Estimates from a network trained on simulations for real and hypothetical materials (not simulated directly)

C18H18GeZn (P-1); ML-r2SCAN+rVV10; average electron effective mass 4.1 m₀
C4H10HgO2 (C2/c); ML-r2SCAN+rVV10; average electron effective mass 1.28 m₀
In1 O8 V1 W2 (C2/c); ML-DFT (r2SCAN); average electron effective mass 5.6 m₀
As1 Co11 Na6 O26 Sr1 (P1); ML-r2SCAN+U; average electron effective mass 15.4 m₀
bismuth(III) telluride (R-3c); ML-r2SCAN+rVV10; average electron effective mass 0.194 m₀
Bi2 O6 S1 (I-42m); ML-DFT (r2SCAN); average electron effective mass 0.60 m₀
Ca1 H1 Mg1 P1 (P3m1); ML-DFT (r2SCAN); average electron effective mass 0.57 m₀
As1 Br6 Fr2 K1 (Fm-3m); ML-r2SCAN+rVV10; average electron effective mass 0.59 m₀
Ba1 Ir1 Rh1 S8 Sb2 Sr1 (Imma); ML-DFT (r2SCAN); average electron effective mass 0.58 m₀
As6 Eu1 Ga4 I6 Sr1 (R3); ML-r2SCAN+rVV10; average electron effective mass 0.55 m₀
hydrated lime-II; ML-DFT (r2SCAN); average electron effective mass 0.50 m₀
As2 Au3 Cl6 Fr8 Te2 (C2/m); ML-r2SCAN+rVV10; average electron effective mass 0.79 m₀
Ga1 Mo1 O6 Ti1 (P21); ML-r2SCAN+U; average electron effective mass 3.1 m₀
F11 Hf2 V1 (C2/c); ML-DFT (r2SCAN); average electron effective mass 16.8 m₀
C26H18Br4CuTi4O2 (P-1); ML-r2SCAN+rVV10; average electron effective mass 11.7 m₀
Ce1 Fr3 La1 O12 Th1 V2 (C2/m); ML-DFT (r2SCAN); average electron effective mass 44 m₀